{"formula": "tetragonal MgZn7Hg2Te10", "sg": "I-4", "case": "neutral V(Te), tellurium-rich environment", "xc": "ML-r2SCAN+rVV10", "formation energy [eV]": 2.24}